Crystal  Functional  Remark  Electron barrier [eV]
Mg2Sn(111) with an α-W(110) overlayer  ML-r2SCAN+rVV10 with HSE06 band edges  this method failed a lab check  -0.1